Rough figures, taken from calculations and perturbed at random

* α-Al2O3, C-on-Al substitution and the Si-on-Al substitution on neighbouring sites: approximate HSE06 (remark: the host may rearrange around C_Al(-2)) binding energy (positive if they attract) (C_Al(-2) + Si_Al(+1) → C_Al–Si_Al(-1)) 1.38 eV
* monoclinic HfO2, Si_Hf-V_Hf complex: approximate HSE06 (remark: the host may rearrange around Si_Hf–v_Hf(0); Si_Hf–v_Hf can rearrange into a lower defect) transition level for 0/-3 relative to the VBM 1.84 eV
* ZrO2 in P21/c, F_O–V_O pair in charge state +1, monoclinic: approximate r2SCAN kinetic barrier to long-range diffusion (within the (1 0 0) plane) 2.53 eV
* wurtzite GaN in P63mc, Mg substituting for Ga adjacent to F at an interstitial site: approximate HSE06 (remark: Mg_Ga–F_i can rearrange into a lower defect; F_i can rearrange into a lower defect) complex binding energy with E_F at mid-gap -0.23 eV